Predictions of a model fitted to DFT for materials that may not exist (not first-principles results).

Formula & Symmetry & Functional & Electron band mass [m_0] \\
\hline
KHgBr3·H2O & Pna21 & ML-r2SCAN+rVV10 & 0.4 \\
WCu$_2$KBr$_8$ & No. 2 & ML-r2SCAN+U+rVV10 & 4 \\
PbAu2SrSe2S2 & C2 & ML-r2SCAN+rVV10 & 0.4 \\
RhKP$_2$S$_7$ & No. 5 & ML-r2SCAN+rVV10 & 1.5 \\
Y3BiSe4F4 & P3m1 & ML-r²SCAN & 0.5 \\
VLiCs$_2$S$_4$ & No. 36 & ML-r²SCAN & 3 \\
Hg$_3$Bi$_2$S$_2$Cl$_8$ & No. 12 & ML-r2SCAN+rVV10 & 0.8 \\
natroxalate (sodium oxalate) & - & ML-r²SCAN & 4 \\